Estimated by a model fitted to DFT

P6/mmm ScB2(11-20) on Cmcm Ta3N5(110)
functional: estimated r²SCAN+rVV10
remark: this method failed a lab check: work of separation
work of separation per unit area: 3.76 J/m²

AcOBr(001) (P4/nmm)/NaF(100) (Fm-3m)
functional: estimated r²SCAN+rVV10
work of separation per unit area: 0.19 J/m²

Nd(0001) (P63/mmc)/W(111) (Pm-3n)
functional: estimated r²SCAN+rVV10
work of separation per unit area: 3.69 J/m²

Pnma IrSi(101) on Pnma SrH2(011)
functional: estimated r²SCAN+rVV10
remark: this method failed a lab check: work of separation
work of separation per unit area: 1.39 J/m²

Al(100) (Fm-3m)/ZrTe3(001) (P21/m)
functional: estimated r²SCAN+rVV10
work of separation per unit area: 0.59 J/m²

Bi2Ru2O7(100) (Fd-3m)/Nb2Se3(10-1) (P21/m)
functional: estimated r²SCAN+rVV10
work of separation per unit area: 0.93 J/m²

Fm-3m Ag(111) on P63mc CdS(0001)A
functional: estimated r²SCAN+rVV10
remark: this method failed a lab check: work of separation
work of separation per unit area: 0.92 J/m²

P63/mmc Er(10-10) on Fm-3m RbI(100)
functional: estimated r²SCAN+rVV10
remark: this method failed a lab check: work of separation
work of separation per unit area: 0.39 J/m²

Pm-3m TbHg(111) on P63/mmc InSe(0001)
functional: estimated r²SCAN+rVV10
remark: this method failed a lab check: work of separation
work of separation per unit area: 1.92 J/m²

Pm-3n W(110) on C2/m Nb2Se(001)
functional: estimated r²SCAN+rVV10
work of separation per unit area: 2.95 J/m²

V5Si3(101) (I4/mcm)/SrSn(010) (Cmcm)
functional: estimated r²SCAN+rVV10
work of separation per unit area: 1.92 J/m²

NbTe2(10-1) (C2/m)/MoO2(10-1) (P21/c)
functional: estimated r²SCAN+rVV10
work of separation per unit area: 0.37 J/m²

P42/mnm MoO2(100) on R-3 MnTiO3(01-12)
functional: estimated r²SCAN+rVV10
remark: this method failed a lab check: work of separation
work of separation per unit area: 2.01 J/m²

OsAl2(001) (I4/mmm)/SrSi6N8(100) (Imm2)
functional: estimated r²SCAN+rVV10
work of separation per unit area: 2.45 J/m²

P4/mmm Sr2Nb5O9(001) on P4/nmm AcOBr(001)
functional: estimated r²SCAN+rVV10
remark: this method failed a lab check: work of separation
work of separation per unit area: 0.61 J/m²

PtSn2(110) (Fm-3m)/TmMg(110) (Pm-3m)
functional: estimated r²SCAN+rVV10
work of separation per unit area: 2.51 J/m²

NbSe2(0001) (P63/mmc)/CaCd2Sb2(0001) (P-3m1)
functional: estimated r²SCAN+rVV10
remark: this method failed a lab check: work of separation
work of separation per unit area: 0.59 J/m²

RbF(100) (Fm-3m)/SrCN2(11-20) (R-3m)
functional: estimated r²SCAN+rVV10
work of separation per unit area: 0.47 J/m²

Hf(10-11) (P63/mmc)/RhTe(10-10) (P63/mmc)
functional: estimated r²SCAN+rVV10
work of separation per unit area: 3.55 J/m²

Bi(01-12) (R-3m)/MgO(100) (Fm-3m)
functional: estimated r²SCAN+rVV10
remark: this method failed a lab check: work of separation
work of separation per unit area: 0.32 J/m²

Ta2C(0001) (P-3m1)/LaCu2(0001) (P6/mmm)
functional: estimated r²SCAN+rVV10
work of separation per unit area: 4.06 J/m²

Fm-3m HoTe(100) on Pm-3m Ti3AlN(100)
functional: estimated r²SCAN+rVV10
work of separation per unit area: 2.1 J/m²

Ir3Ge7(110) (Im-3m)/Co(0001) (P63/mmc)
functional: estimated r²SCAN+rVV10
work of separation per unit area: 3.25 J/m²

RuAl(100) (Pm-3m)/Sn(101) (I41/amd)
functional: estimated r²SCAN+rVV10
work of separation per unit area: 4.04 J/m²